Estimated by a model fitted to DFT

| Crystal | Case | Method | Result |
|---|---|---|---|
| 3C-SiC | Be at a site normally held by Si and substitutional Ni on the Si site side by side | surrogate HSE06 | energy released by the reaction Be_Si(-2) + Ni_Si(-1) → Be_Si–Ni_Si(-3) -0.75 eV |
| monoclinic HfO2 | Ta on Hf's site next to interstitial Ni | surrogate HSE06 | equilibrium binding energy at the host's own trapped hole's level -1.33 eV |